Surrogate-model predictions for possibly hypothetical materials:

| Crystal | Space group | Functional | Largest spin moment within a sphere [μB] |
|---|---|---|---|
| CaCo2GeP | I4mm | ML-r²SCAN | 0.61 |
| Pd2RuGaC | P4/mmm | ML-r²SCAN | 0.25 |